Approximate values from a learned model for materials that may not exist.

BeC4Zr6 [No. 63], neutral missing carbon atom, C-rich conditions | ML-r²SCAN | defect formation enthalpy ΔH_f: 2.33 eV
La4O4Se2S [Amm2], neutral O vacancy, O-rich | ML-r²SCAN | defect formation enthalpy ΔH_f: 6.39 eV
ZnTh3N2 [P63/mmc], neutral N vacancy, N-rich | ML-r²SCAN | defect formation enthalpy ΔH_f: 4.02 eV
AlGa2N3 [No. 44], neutral missing nitrogen atom, N-rich conditions | ML-r2SCAN+rVV10 | defect formation enthalpy ΔH_f: 4.59 eV
Ag2CdS3SiTe [No. 8], neutral missing cadmium atom, Cd-rich conditions | ML-r²SCAN | defect formation enthalpy ΔH_f: 1.99 eV
B4Fe5Ni2Ta2 [No. 8], neutral missing tantalum atom, Ta-rich conditions | ML-r²SCAN | defect formation enthalpy ΔH_f: 3.49 eV
Pd4Te [No. 114], neutral missing palladium atom, Pd-rich conditions | ML-r²SCAN | defect formation enthalpy ΔH_f: 0.40 eV
Tb3Ce3Ge6Ir2Pd3 [P4/nmm], neutral Ir vacancy, Ir-rich | ML-r²SCAN | defect formation enthalpy ΔH_f: 1.91 eV
Ir5Ni4 [No. 139], neutral missing nickel atom, Ni-rich conditions | ML-r²SCAN | defect formation enthalpy ΔH_f: 1.53 eV
Al2GeMn4Pt2 [No. 1], neutral missing germanium atom, Ge-rich conditions | ML-r²SCAN | defect formation enthalpy ΔH_f: 1.13 eV
BiCCu2Ta4 [No. 194], neutral missing carbon atom, C-rich conditions | ML-r²SCAN | defect formation enthalpy ΔH_f: 2.35 eV
Cs4K4O3Rb2Tl8 [No. 111], neutral missing oxygen atom, O-rich conditions | ML-r²SCAN | defect formation enthalpy ΔH_f: 3.45 eV
CaLiSn [P-62m], neutral Ca vacancy, Ca-rich | ML-r²SCAN | defect formation enthalpy ΔH_f: 2.78 eV
Ti2Mn4FeSb2IrPt2 [C2], neutral Ir vacancy, Ir-rich | ML-r²SCAN | defect formation enthalpy ΔH_f: 2.20 eV
AcAs2Cs3O6 [No. 12], neutral missing oxygen atom, O-rich conditions | ML-r²SCAN | defect formation enthalpy ΔH_f: 4.00 eV
Hg2O(NO3) [P21/c], neutral O vacancy, O-rich | ML-HSE06 | defect formation enthalpy ΔH_f: 0.98 eV